Surrogate-model predictions

## film of cubic MgPd(110) on orthorhombic Pd$_{7}$Se$_{4}$(010)
estimated r2SCAN+rVV10 results
ideal work of separation: 2.27 J m-2